Within ML-r²SCAN with HSE06 band edges, a PtBi contact to InAs (110) (remark: this method failed a lab check) is found to have an electron injection barrier of -0.3 eV.

V2B3 on H-terminated diamond(001) was studied in ML-r²SCAN with HSE06 band edges (remark: this method failed a lab check), where its electron injection barrier equals 4.9 eV.